# Values estimated by a neural network for materials that may not exist (not calculations)

Compound	Symmetry	System	Functional	Remark	Result
orthorhombic Ni3Co3Au2	Pmmm	-	ML-r2SCAN meta-GGA	-	unscreened plasma energy (minimum over polarisation directions) 5.6 eV
TmH2	Fm-3m	-	ML-r2SCAN meta-GGA	-	phonon free energy at 50 K 141 meV/atom
trigonal Fr2K3Rb6AlTl4H18	P-3m1	-	ML-r2SCAN meta-GGA	-	hole density-of-states effective mass 1.4 m0
tetragonal La2Au4GeSi3	P-4m2	-	ML-r2SCAN meta-GGA	probably metallic, and in good metals electrons carry most of the heat	amorphous limit of the lattice thermal conductivity 0.61 W/m·K
trigonal Nb5Ga2FeGe2	P-31m	-	ML-r2SCAN meta-GGA	probably metallic, and in good metals electrons carry most of the heat	amorphous limit of the lattice thermal conductivity 1.1 W/m·K
monoclinic Zn6Ga9Co12Mo2W5	Pm	-	ML-r2SCAN meta-GGA	-	volume scaling exponent of the magnetic moment 3.3
rhombohedral Sr3Gd4O9	R3	300 K	ML-r2SCAN meta-GGA	-	heat-capacity-weighted mean anharmonic linewidth relative to frequency (%) 4.5
trigonal Sr2Ca3Zr5O15	P3	-	ML-r²SCAN+rVV10	-	magnetic moment per atom 0.00 μB/atom